Machine-learning estimates for known or invented materials (not first-principles results)

| Compound | Method | Remark | Rigid work of separation [J m-2] |
|---|---|---|---|
| a-ZrO2 with an Ag3Rh overlayer | ML-DFT (r2SCAN) | a learned potential made the glass | 0.60 |
| a-ZrO2 with a crystalline Ni3Ir overlayer, with 7 interfacial O atoms per nm² | ML-DFT (r2SCAN) | a learned potential made the glass | 2.07 |
| a-HfO2 with a MoTa overlayer, with 7 interfacial O atoms per nm² | ML-DFT (r2SCAN) | a learned potential made the glass | 3.00 |
| a-HfO2 with a crystalline PdRu overlayer | ML-DFT (r2SCAN) | a learned potential made the glass | 1.39 |